ML-r2SCAN+rVV10 gives TbCl2Br [Cmc21, No. 36] (temperature: 300) a mean κ$_{lat}$ at 300 K with no phonon–isotope scattering (r2SCAN phonon BTE) of 1.97 W m⁻¹ K⁻¹. ML-r2SCAN gives Sr$_3$Mg$_2$P$_4$ [#12] a r2SCAN electronic dielectric constant of 7.87. ML-r2SCAN+rVV10 gives Ba7InTeAs5 [Cmce] an electron effective mass of 0.61 m0. ML-PBEsol predicts that Nd$_3$Ti$_2$Cr$_2$Si$_8$ [#65] has a B$_0$ of 124 GPa. ML-r2SCAN predicts that the (0001) face of Be$_3$Sb$_2$ [#164] has an ionization potential (IP) of 4.45 eV. ML-r2SCAN+rVV10 predicts that C$_7$H$_5$ClN$_2$O$_2$ [#2] has an effective mass of a hole (m*$_h$) of 6.5 m0. an ML model of a dielectric-dependent hybrid+SOC predicts that the Sr$_x$Pb$_{1-x}$TiO$_3$ (x = 0.5)/BaSnO$_3$ heterojunction on KTa$_{0.5}$Nb$_{0.5}$O$_3$(001) (remark: this method failed a lab check) has a valence-band edge of Sr$_{0.5}$Pb$_{0.5}$TiO$_3$ above that of BaSnO$_3$ of 1.59 eV. ML-HSE06+SOC predicts that the Al$_{0.8125}$Ga$_{0.1875}$As$_{0.75}$Sb$_{0.25}$/In$_x$Ga$_{1-x}$P (x = 0.75) heterojunction on AlP$_{0.6875}$Sb$_{0.3125}$(001) (remark: this method failed a lab check) has a conduction-band edge of In$_{0.75}$Ga$_{0.25}$P above that of Al$_{0.8125}$Ga$_{0.1875}$As$_{0.75}$Sb$_{0.25}$ of -0.28 eV.